Estimated by a model fitted to DFT

[estimated HSE06 hybrid DFT] zinc blende Si0.5Ge0.5, P–Mn defect pair (P_{Si}–Mn_{i}), ordered alloy phase: binding energy (positive if they attract) (P_Si(+1) + Mn_i(0) → P_Si–Mn_i(+1)) = 0.15 eV
[surrogate HSE06 hybrid DFT] wurtzite beryllium oxide (space group P6_3mc), Mg–Se defect pair (Mg_{Be}–Se_{O}): binding energy (positive if they attract) (Fermi level at the valence band's top) = 0.39 eV
[ML-predicted HSE06 hybrid DFT] monoclinic zirconia (space group P2_1/c), Ge–Be defect pair (Ge_{Zr}–Be_{i}) (remark: shallow levels aren't counted): transition level above valence band (0/-2) = 4.82 eV
[ML-estimated r2SCAN meta-GGA] zinc telluride (ZnTe), diffusion of Zn-site La via Zn vacancies, -1 charge state: migration barrier = 1.66 eV